Predictions of a model fitted to DFT for possibly hypothetical materials (not simulated directly)

According to ML-r2SCAN+rVV10, CoPt (101) (P4/mmm)/HoMg (100) (Pm3̄m), lattice match 2 has a contact potential difference V_CPD of 2.12 eV.
At the ML-r2SCAN+rVV10 level, MoN (112̄0) (P6₃mc)/Pm (0001) (P6₃/mmc) shows a contact potential difference V_CPD of 0.77 eV.
At the ML-r2SCAN+rVV10 level, Pm-3m YbPd(111) on P-62m TaN(10-11) shows a contact potential difference V_CPD of -0.38 eV.
According to ML-r2SCAN+rVV10, Nb₅N₆ (0001) (P6₃/mcm)/PtSn₂ (111) (Fm3̄m) has a contact potential difference V_CPD of -0.87 eV.
According to ML-r2SCAN+rVV10, PaIr₃ (111) (Pm3̄m)/LiPb (112̄0) (R3̄m) has a contact potential difference V_CPD of 0.69 eV.
According to ML-r2SCAN+rVV10, P63/mmc Hf(10-10) on P63/mmc Pt2Ga(0001) has a contact potential difference V_CPD of -1.19 eV.
At the ML-r2SCAN+rVV10 level, Li (110) (Im3̄m)/Os (101̄0) (P6₃/mmc) shows a contact potential difference V_CPD of -1.94 eV.
According to ML-r2SCAN+rVV10, LaS (100) (Fm3̄m)/PtSi (101) (Pnma) has a contact potential difference V_CPD of -3.05 eV.